Machine-learning estimates, not calculations

At the ML-predicted HSE06 hybrid DFT level, Ca on Hf's site next to P on O's site in monoclinic HfO2 (space group P21/c) (remark: shallow levels aren't counted) shows an E_CBM - E(-/3-) of 2.48 eV.